{"formula": "V₂AgLuTe₄", "sg": "P2₁/m", "xc": "ML-r2SCAN + SOC", "energy separation of the spin-split conduction bands [meV]": 0}